Properties predicted by machine learning for materials that may not exist:

We ran ML-HSE06 + spin-orbit coupling on the interface of In₀.₆₈₇₅Al₀.₃₁₂₅As with InAs₀.₅P₀.₂₅Sb₀.₂₅ (substrate: InP(001)) (remark: this method failed a lab check) and found that its conduction band offset of InAs₀.₅P₀.₂₅Sb₀.₂₅ with respect to In₀.₆₈₇₅Al₀.₃₁₂₅As is -0.26 eV.

When rhombohedral K₃IrCF₁₁ (R3) is calculated with ML-DFT-r2SCAN (remark: without LO-TO splitting), the highest optical phonon frequency at Γ is 1096 1/cm.

When monoclinic Al₂Ge₃N₄ (P2₁/m) is calculated with ML-DFT-r2SCAN, the E_form is -0.67 eV atom⁻¹.

We ran ML-DFT-r2SCAN on amorphous Al₂₅.₂La₇.₈Si₅.₈O₆₁.₂ (remark: a learned potential made the glass) and found that its formation energy per atom is -3.25 eV atom⁻¹.

We ran ML-RPBE on the (001) surface plane of orthorhombic zirconium iron silicide Zr₁₂FeSi₃ (Pmmm) and found that its DFT (RPBE) adsorption energy for S* is -3.48 eV.

We ran ML-DFT-r2SCAN on hexagonal scandium gold nitride Sc₂AuN (P6₃/mmc) and found that its estimated energy gap is 0.00 eV.

We ran ML-DFT-r2SCAN on orthorhombic La₃YbO₄Se₃ (Amm2) and found that its shear modulus G is 32.9 GPa.

We ran ML-r²SCAN+D3 on amorphous TeSe (atomic ratio Te:Se = 89:11) (remark: a learned potential made the glass) and found that its formation energy per atom is 0.11 eV atom⁻¹.

When Re(0001) on BeO(10−10) (wurtzite structure) is calculated with ML-r²SCAN+rVV10 with HSE06 band edges, the Schottky barrier height for electrons is 5.35 eV.

When rhombohedral lithium aluminum molybdenum sulfide Li₂Al₄Mo₃S₁₀ (R3̄m) is calculated with ML-r²SCAN and r²SCAN+rVV10, the static dielectric constant κ is 10.9.

We ran ML-DFT-r2SCAN on an amorphous SiO₂/HfO₂ gate stack with 75% La–25% Sr oxide dipole layer (remark: a learned potential made the glass; this method failed a lab check; the HfO2 is largely crystalline) and found that its ΔV_th is -0.815 V.

When Ag(111) on AlN(11−20) (wurtzite structure) is calculated with ML-r²SCAN+rVV10 with HSE06 band edges, the Schottky barrier height for electrons is 3.01 eV.

We ran ML-r²SCAN+D4 on Cu4Ag2Bi3Sb3Te4Se8 (C2) and found that its estimated energy gap is 0.44 eV.

We ran ML-DFT-r2SCAN on a neutral Cu vacancy in tetragonal copper mercury calcium sulfide Cu₂HgCaS₄ (I4̄2m) (Cu-rich limit) and found that its ΔE_f is 1.41 eV.

When a cubic SiC₂N₄(100)/tetragonal FeF₂(110) stack is calculated with ML-r²SCAN+rVV10 (remark: this method failed a lab check), the work of separation is 1.17 J/m^2.

When the Cu(001)/CaWO₄(001) interface is calculated with ML-r²SCAN+rVV10 with HSE06 band edges, the Schottky barrier height for electrons is 1.06 eV.

When Co15Cu2Bi8Pt15 (Pmmm) is calculated with ML-DFT-r2SCAN, the E_form is -0.03 eV atom⁻¹.

When the interface between Ta₃Re and amorphous HfO₂ is calculated with ML-DFT-r2SCAN (remark: a learned potential made the glass; this method failed a lab check), the effective gate work function φ_m,eff is 3.76 eV.

We ran ML-r²SCAN+rVV10 on a trigonal Si₃N₄(101̄0)/tetragonal Ca₂ZnN₂(001) stack, coincidence cell 2 (remark: this method failed a lab check) and found that its work of separation is 2.39 J/m^2.

When CoWBP glass (atomic ratio Co:W:B:P = 64:11:9:16) is calculated with ML-DFT-r2SCAN (remark: a learned potential made the glass), the gravimetric density is 9.74 g/cm3.

We ran ML-r²SCAN+rVV10 on P63/mmc LiO(0001) on I4/mmm Bi2O2Se(103) (remark: this method failed a lab check) and found that its work of separation is 0.69 J/m^2.

When tetragonal intermetallic Al₂Co₄NiBe (P4/mmm) is calculated with ML-DFT-r2SCAN, the shear modulus G is 113 GPa.

We ran ML-r²SCAN+rVV10 with HSE06 band edges on 1L-BiOCl contacted by NbC(100) (remark: this method failed a lab check) and found that its Schottky barrier height for electrons is -0.45 eV.

We ran ML-DFT-r2SCAN on RhSi on CdS(0001) and found that its specific interface energy γ_i is 1.40 J/m^2.

We ran ML-r²SCAN+rVV10 on amorphous Si59B41 oxynitride with 50% N (remark: a learned potential made the glass) and found that its Young's modulus (Y) is 118 GPa.

We ran ML-r²SCAN+rVV10 on orthorhombic CaAl₂SiN₄ (Cmc2₁) and found that its estimated energy gap is 3.76 eV.

We ran ML-r²SCAN+U on orthorhombic KSr₃Co₂IrO₈ (Cmm2) (remark: without LO-TO splitting) and found that its highest optical phonon frequency at Γ is 714 1/cm.

We ran ML-DFT-r2SCAN on monoclinic Cu₂Al₂SeS₃ (C2) and found that its direction-averaged coefficient of linear thermal expansion (CLTE) at 300 K is 8.5 ppm/°C.

We ran ML-HSE06 + spin-orbit coupling on the interface of InP with GaAs₀.₀₆₂₅Sb₀.₉₃₇₅ (substrate: GaSb(001)) (remark: this method failed a lab check) and found that its valence band offset of InP with respect to GaAs₀.₀₆₂₅Sb₀.₉₃₇₅ is -0.79 eV.

When amorphous Ti₂₈Ta₂.₇Al₂.₇O₆₆.₇ is calculated with ML-r²SCAN+rVV10 (remark: a learned potential made the glass), the Young's modulus (Y) is 123 GPa.

When an amorphous SiO₂/HfO₂ gate stack with 50% Y–50% Sr oxide dipole layer is calculated with ML-DFT-r2SCAN (remark: a learned potential made the glass; this method failed a lab check; the HfO2 is largely crystalline), the ΔV_th is -0.843 V.

When the (0001) surface plane of hexagonal Ti₅Si₃C (P6₃/mcm) is calculated with ML-DFT-PBEsol, the work function is 3.32 eV.